Estimates, from a fitted model

For each compound: ML-estimated E_g [eV]; ML-estimated volume per atom [Å³]
Lu2Zn0.3Cu0.7NiO5 = 2.14, 11.37
Ba2MnSi2S6O = 3.58, 24.1
K2Te3As3 = 1.03, 32.6
GaP0.2Sb0.8 = 0.87, 26.6
CsNaP2O6 = 7.00, 15.98
SmScGe0.12O2.88 = 5.19, 12.71
CsLu2Cl7 = 6.80, 30.0
Sr0.95Ba0.05S = 4.22, 27.6
Ce0.92Zr0.08SF = 1.95, 18.57
Sm2TeSe2 = 1.57, 29.6
Cs2LiDyBr6 [Fm-3m, No. 225] = 5.75, 34.0
BaMg(SnO3)2 = 3.66, 12.74
Sr0.99Ni0.01Al4O7 = 6.09, 13.01
Ba3Sb5SI3O12 = 3.11, 21.5
Rb2Na6CdS5O18 = 5.95, 13.83
Al0.23In0.77P = 1.96, 24.1
CuInS0.6Se1.4 = 1.10, 23.3
Rb5Ag3O2 = 1.92, 31.5
LiAl0.03In0.97Te2 = 1.84, 31.9
Ti1.95V0.05O3 = 0.29, 10.44
PrMg2H7Pd = 1.07, 10.37
Co3In2B2S6 = 1.21, 16.72
Fe0.9Cu0.1Cr2S4 = 0.98, 17.73
GdHo3Cd4S10 = 2.55, 23.5
MoSe1.88S0.12 = 1.53, 19.92
BaIr2O6 = 0.22, 14.70
V0.88Fe0.12CuO2 = 1.37, 10.79
Ta2Tl4Te11 = 0.48, 32.6
NaCdLaO3 = 3.67, 14.89
KNaBiFeS4 = 1.15, 25.2
TbOF = 6.40, 13.45
Rb2SnBr5.81I0.19 = 2.65, 34.5